La3Y4Co8Cu3Ge4Pd2 in R3 by ML-r²SCAN => shear modulus 38.0 GPa